Surrogate-model predictions

compound & space group & system & theory & remark & result \\
\hline
B1 magnesium oxide & - & Zn–N complex ($\mathrm{Zn_{Mg}}$–$\mathrm{N_{O}}$) & ML-predicted hybrid DFT (HSE06) & - & binding energy (positive if they attract) (Fermi level at the valence band's top) -0.05 eV \\
ZB indium phosphide & - & F–Ba complex ($\mathrm{F_{i}}$–$\mathrm{Ba_{In}}$) & estimated hybrid DFT (HSE06) & shallow levels aren't counted & transition level above valence band (+2/+1) 0.02 eV \\
4H-silicon carbide & - & S–Cl complex ($\mathrm{S_{C}}$–$\mathrm{Cl_{C}}$) & ML-hybrid DFT (HSE06) & shallow levels aren't counted & transition level above valence band (0/-1) 3.02 eV \\
beta-gallium oxide & C2/m & Na–Ca complex ($\mathrm{Na_{i}}$–$\mathrm{Ca_{Ga}}$) & surrogate hybrid DFT (HSE06) & - & binding energy (positive if they attract) (between neutral defects) 4 eV \\
rutile SnO2 & P42/mnm & N on O's site next to Se on O's site & surrogate hybrid DFT (HSE06) & - & binding energy (positive if they attract) (between neutral defects) 0.16 eV \\
molybdenite (molybdenum disulfide) & P6$_{3}$/mmc & O–Al complex ($\mathrm{O_{i}}$–$\mathrm{Al_{Mo}}$) & surrogate hybrid DFT (HSE06) & - & binding energy (positive if they attract) (Al_Mo(-2) + O_i(0) → Al_Mo–O_i(-2)) 0.25 eV \\
c-silicon & - & Cu–As complex ($\mathrm{Cu_{i}}$–$\mathrm{As_{Si}}$) & ML-hybrid DFT (HSE06) & shallow levels aren't counted & transition level above valence band (+1/0) 0.76 eV \\
h-BN & P63/mmc & Y on B's site next to a vacancy of B & ML-hybrid DFT (HSE06) & - & binding energy (positive if they attract) (Y_B(0) + v_B(-2) → Y_B–v_B(-2)) 2.89 eV \\
HfZrO$_{4}$ (HZO) & Pc & Ge–Ba complex ($\mathrm{Ge_{Hf}}$–$\mathrm{Ba_{Hf}}$), an ordered alloy & ML-predicted hybrid DFT (HSE06) & - & binding energy (positive if they attract) (between neutral defects) 1.28 eV \\
wurtzite GaN & P63mc & Lu on Ga's site next to interstitial N & ML-predicted hybrid DFT (HSE06) & shallow levels aren't counted & transition level above valence band (+1/0) 1.67 eV \\
WSe2 & P63/mmc & Ru migration by the interstitial mechanism, bulk 2H, charge +2 & surrogate hybrid DFT (HSE06) & - & migration barrier 1.53 eV \\
wurtzite aluminum nitride & - & Mo hopping between interstitial positions, charge state +1 & surrogate DFT (r2SCAN) & - & migration barrier 2.25 eV \\
α-alumina & R-3c & Mn–Y complex ($\mathrm{Mn_{i}}$–$\mathrm{Y_{Al}}$) & ML-estimated hybrid DFT (HSE06) & shallow levels aren't counted & transition level above valence band (+2/+1) 3.43 eV \\
cubic Y2O3 & Ia-3 & Al on Y's site next to Cl on O's site & ML-hybrid DFT (HSE06) & - & binding energy (positive if they attract) (between neutral defects) 1.28 eV \\
C (carbon) & Fd-3m & Mg–H complex ($\mathrm{Mg_{C}}$–$\mathrm{H_{C}}$) & ML-estimated hybrid DFT (HSE06) & - & binding energy (positive if they attract) (H_C(-1) + Mg_C(+1) + h⁺ → H_C–Mg_C(+1)) 6.07 eV \\
alpha-quartz SiO2 & P3221 & Sn on Si's site next to a vacancy of O & ML-estimated hybrid DFT (HSE06) & shallow levels aren't counted & transition level below conduction band (+2/0) 5.65 eV \\
monoclinic hafnium oxide & - & Ni–H complex ($\mathrm{Ni_{i}}$–$\mathrm{H_{i}}$) & surrogate hybrid DFT (HSE06) & - & binding energy (positive if they attract) (H_i(-1) + Ni_i(0) → H_i–Ni_i(-1)) 0.46 eV \\
zinc-blende cadmium telluride & - & migration of the $\mathrm{Ti_{Cd}}$–$\mathrm{V_{Cd}}$ pair, charge state 0 & estimated hybrid DFT (HSE06) & - & migration barrier 1.38 eV \\
alpha-quartz germanium dioxide & P3$_{1}$21 & In–Cd complex ($\mathrm{In_{Ge}}$–$\mathrm{Cd_{Ge}}$) & ML-estimated hybrid DFT (HSE06) & - & binding energy (positive if they attract) (Cd_Ge(-1) + In_Ge(-1) → Cd_Ge–In_Ge(-2)) -0.29 eV \\
GaP & F-43m & Pt migration by the interstitial mechanism, zinc-blende, charge +2 & ML-hybrid DFT (HSE06) & - & migration barrier 1.1 eV \\
2H-tungsten disulfide & P6$_{3}$/mmc & Cu–F complex ($\mathrm{Cu_{i}}$–$\mathrm{F_{S}}$) & ML-estimated hybrid DFT (HSE06) & shallow levels aren't counted & transition level above valence band (+1/0) 0.44 eV \\
wurtzite zinc oxide & P6$_{3}$mc & P–C complex ($\mathrm{P_{Zn}}$–$\mathrm{C_{O}}$) & ML-predicted hybrid DFT (HSE06) & - & binding energy (positive if they attract) (between neutral defects) 2.53 eV \\
Si2N2O & Cmc21 & Mn migration by the interstitial mechanism, orthorhombic, charge 0 & surrogate DFT (r2SCAN) & - & migration barrier 0.43 eV \\
c-indium oxide & - & S–S complex ($\mathrm{S_{O}}$–$\mathrm{S_{O}}$) & ML-predicted hybrid DFT (HSE06) & - & binding energy (positive if they attract) (S_O(+2) + S_O(+4) → S_O–S_O(+6)) -0.95 eV \\
wurtzite beryllium oxide & P6$_{3}$mc & Ga–Ca complex ($\mathrm{Ga_{O}}$–$\mathrm{Ca_{Be}}$) & ML-estimated hybrid DFT (HSE06) & shallow levels aren't counted & transition level above valence band (+1/0) 4.06 eV \\
TiC & Fm-3m & Ta migration by the vacancy mechanism, rock-salt, on Ti's site, paired with a vacancy of Ti & ML-predicted DFT (r2SCAN) & - & migration barrier 5.53 eV \\
zircon-type ZrSiO$_{4}$ & - & La–As complex ($\mathrm{La_{Zr}}$–$\mathrm{As_{Si}}$) & estimated hybrid DFT (HSE06) & shallow levels aren't counted & transition level above valence band (0/-2) 4.82 eV \\
cubic boron arsenide & - & H–La complex ($\mathrm{H_{i}}$–$\mathrm{La_{B}}$) & ML-hybrid DFT (HSE06) & - & binding energy (positive if they attract) (between neutral defects) 0.38 eV \\
InGaAs2 & P-4m2 & Ag migration by the interstitial mechanism, ordered zinc-blende, charge +2 & estimated hybrid DFT (HSE06) & - & migration barrier 0.52 eV \\
zinc-blende gallium antimonide & F-43m & F–Lu complex ($\mathrm{F_{i}}$–$\mathrm{Lu_{Ga}}$) & ML-hybrid DFT (HSE06) & - & binding energy (positive if they attract) (Lu_Ga(0) + F_i(-1) → Lu_Ga–F_i(-1)) 0.36 eV \\
B3 aluminum arsenide & - & Be–Ba complex ($\mathrm{Be_{Al}}$–$\mathrm{Ba_{Al}}$) & surrogate hybrid DFT (HSE06) & shallow levels aren't counted & transition level above valence band (+1/0) 0.02 eV \\
zinc-blende SiGe & F-43m & Sc–S complex ($\mathrm{Sc_{Si}}$–$\mathrm{S_{Si}}$), an ordered alloy & surrogate hybrid DFT (HSE06) & shallow levels aren't counted & transition level above valence band (0/-1) 0.94 eV \\